Predictions of a model fitted to DFT for real and hypothetical materials (not calculations).

Calculations on hexagonal Cs$_{5}$RbBi$_{2}$ (P$\bar{6}$m2) with ML-r²SCAN+rVV10 yield a density of 4.30 g/cm³.
With ML-DFT-r2SCAN, we obtain for orthorhombic silver(III) oxide (Ag$_{2}$O$_{3}$) (Fdd2) a Debye temperature of the mean phonon frequency of 652 K.
Calculations on cubic Ba$_{7}$Mg$_{8}$Sb$_{14}$Pt$_{10}$ (Fm$\bar{3}$m) with ML-r²SCAN+rVV10 yield an interband ε2 (1.25 eV) of 11.3.
Calculations on tetragonal V$_{4}$WMo (P4/mmm) with ML-DFT-r2SCAN yield a longitudinal sound speed of 5.36 km/s.